These calculated values have been blurred a little, so none is exact

monoclinic HfO2, Ba on Hf's site next to interstitial Li; approximate HSE06; binding energy (attraction positive) for Ba_Hf(-2) + Li_i(+1) → Ba_Hf–Li_i(-1): 0.74 eV